Estimates, from a fitted model

For each compound: ML-estimated forbidden gap [eV]; ML-estimated formation enthalpy [eV/atom]; ML-estimated bulk modulus [GPa]
Si0.89Sn0.11: 0.88 -0.01 88
Cs0.92Rb0.08Dy2Cu3S5: 2.07 -1.4 58
Tb0.59Pr0.41N: 1.31 -1.7 153
In1.4Tl0.6Te3: 0.92 -0.36 21.8
Al3Rb2HF12: 10.84 -3.5 45.7
SnBaSeF: 1.29 -2.3 45.0
V1.25P0.75PbO6: 2.77 -2.2 68
La6Ag2Sn4Se15S: 1.30 -1.4 57
AsP2Ag3Se11: 1.72 -0.12 21.6
NaBeP: 2.08 -0.57 48.5
LiAl0.95H4Rh0.05 (P2_1/c): 4.22 -0.21 16.5
Na2.8Ca0.2CdSb2: 0.82 -0.48 26.8
AgInSeS: 1.60 -0.49 47.2
K5Pd3PbI13: 1.25 -0.9 12.7
Bi2LiI7: 1.66 -0.57 14.4
CuBi0.97Sc0.03SeF: 1.18 -1.0 62
Cr5O4: 1.45 -1.7 149
NaB3P2Se10: 2.52 -0.32 20.0
BrOF: 3.10 -0.44 15.1
Li0.95Zn0.15Ge1.85Ga0.05N3: 3.72 -0.51 139
SnAl2Te3: 1.27 -0.49 27.2
Cu2HfK2Te4: 1.59 -0.8 23.4
CrPb2.5Sr2.5O8: 1.85 -2.1 45.8
TiSmNaO4: 3.94 -3.3 117
BaBiBrO2: 3.48 -2.1 40.0
Cd0.6Zn0.4In2S4: 2.39 -0.79 75
Ag0.8Cs2Na0.2S4V: 1.74 -1.1 17.8
Gd4CuSi2O11: 3.28 -3.3 144
Ag4.1Ba6Sn2.9S16: 2.19 -1.3 46.0
TlK3Br6: 2.55 -1.5 13.2
RuSnLa2Se7: 0.73 -1.2 57
Y0.8Tb0.2B66: 0.86 -0.14 196